Estimates from a network trained on simulations

FeMnLa₃Se₇ (P6₃, no. 173), manganese-on-iron antisite (MnFe) by ML-r2SCAN+rVV10 with HSE06 band edges (remark: further charges may be stable) -> (0/−) thermodynamic transition level above the valence band edge 0.77 eV
Mo₂NiMn₄MgO₁₃ (C2/m, no. 12) by ML-r2SCAN+U -> estimated band-gap energy 0.81 eV
Ag₄Lu₃Ge₄ (Immm, no. 71) by ML-DFT (r2SCAN) -> E_form -0.50 eV per atom
amorphous zirconium lanthanum niobium oxynitride (Zr₀.₇₁La₀.₂₂Nb₀.₀₇O₁.₄N₀.₃₅) by ML-r2SCAN+rVV10 (remark: a learned potential made the glass) -> tensile modulus 122 GPa
In₄HgAs₄Se (R3m, no. 160), oxygen incorporated on the arsenic sublattice (OAs), at the chemical potential limit most favorable to the defect by ML-r2SCAN+rVV10 with HSE06 band edges (remark: further charges may be stable) -> midgap formation energy 1.29 eV
a-Te₀.₄₃Se₀.₃₁Ge₀.₂₆ by ML-r2SCAN+rVV10 (remark: a learned potential made the glass) -> tensile modulus 17.8 GPa
ruthenium metal (Ru) (P6₃/mmc, no. 194), dilute Cr impurity by ML-DFT (r2SCAN) -> solution energy E_sol (elemental solute reference) 0.19 eV
a-Bi₀.₅₉Se₀.₄₁ by ML-r2SCAN+D3 (remark: a learned potential made the glass) -> formation energy per atom -0.33 eV per atom
RhGaIn₂OF₆ (001) surface (P2₁/c, no. 14), from the bulk band edges by ML-hybrid DFT (HSE06) -> ionization energy 5.77 eV
Ni3RuSb3 (P21/m), (001) surface by ML-r2SCAN+rVV10 -> WF 4.72 eV
Li₉H₃Co₂FO₆ (Pbca, no. 61) by ML-r2SCAN+rVV10 -> mh* 22.6 m0
SrBi2Ta2O9 (Cmc21), Bi on Ta's site, in the growth that favours it most by ML-r2SCAN with HSE06 band edges (remark: further charges may be stable) -> midgap formation energy 1.00 eV
Bi₆HfO₁₆P₂ (C2, no. 5), ruthenium incorporated on the hafnium sublattice (RuHf), at the chemical potential limit most favorable to the defect by ML-r2SCAN with HSE06 band edges (remark: further charges may be stable) -> midgap formation energy 0.63 eV
Bi₂CaIr (Pbcm, no. 57) by ML-optB86b-vdW -> E_form -0.37 eV per atom
Cu (110) contact to single-layer GeSe by ML-r2SCAN+rVV10 -> work of separation without relaxation 1.83 J/m2
amorphous Ge35As7Te38Se20 by ML-r2SCAN with HSE06's shift (remark: a learned potential made the glass; this method failed a lab check) -> estimated Tauc optical gap 0.68 eV
FeCoBa₄N₄ (Pnma, no. 62) by ML-r2SCANh -> low-frequency dielectric constant 19.1
HfBa₂Te₄ (001) surface (I4/mmm, no. 139), from the bulk band edges by ML-r2SCAN+rVV10 -> ionization energy 4.46 eV
Rb2Hf3Zr6V2O23 (P-4m2) by ML-DFT (r2SCAN) -> K0 145 GPa
ordered Cs₀.₈Na₁.₂PtS₂ (Immm, no. 71) by ML-G0W0 with spin-orbit coupling -> estimated band-gap energy 2.50 eV
Tc₂W₂H₃ (Pbam, no. 55) by ML-hybrid DFT (HSE06) -> estimated band-gap energy 0.00 eV
La2GeO2S3 (Pnma) by ML-hybrid DFT (HSE06) -> estimated band-gap energy 3.31 eV
glassy silicon zirconium boron oxynitride (Zr/(Si+Zr+B) = 0.21, B/(Si+Zr+B) = 0.09, N/(N+O) = 0.44) by ML-r2SCAN+rVV10 (remark: a learned potential made the glass) -> volumetric mass density 3.25 g/cm3
LiNb3O8 (Cmcm), Cl on O's site by ML-r2SCAN with HSE06 band edges (remark: further charges may be stable) -> (+/0) thermodynamic transition level above the valence band edge 3.83 eV